Task: estimate the ML-r²SCAN+rVV10 result for Sn0.52Nb0.39Zn0.09O2.1 glass (remark: a learned potential made the glass).
Answer: gravimetric density 5.66 g/cc

Task: estimate the ML-DFT-r2SCAN result for the (1 0 4) face of tetragonal Nd3Mg28Ga5Co5 (#129).
Answer: work function φ 3.71 eV

Q: What does ML-DFT-r2SCAN give for rhombohedral ScTi4N5 (#166)?
A: The compression modulus is 278 GPa.

Task: estimate the ML-r²SCAN+rVV10 result for the (0 1 0) face of orthorhombic Rb2PbBr4 (#55).
Answer: ionization energy 5.88 eV

Task: estimate the ML-r²SCAN with HSE06 band edges result for silicon-site sulfur (S(Si)) in monoclinic Rb2ZrSi3O9 (#14) (remark: further charges may be stable).
Answer: (0/-) charge transition level above the VBM 4.14 eV

Task: estimate the ML-r²SCAN+rVV10 result for the (1 0 5) face of orthorhombic K2PdTe2 (#71).
Answer: ionization energy 3.96 eV

Task: estimate the ML-DFT-r2SCAN result for monoclinic TaFeTiSr (#6).
Answer: bare plasma frequency ωpl 2.35 eV

Task: estimate the ML-DFT-HSE06 result for triclinic K3Li9Mo2P2O15 (#2).
Answer: high-frequency relative permittivity 2.87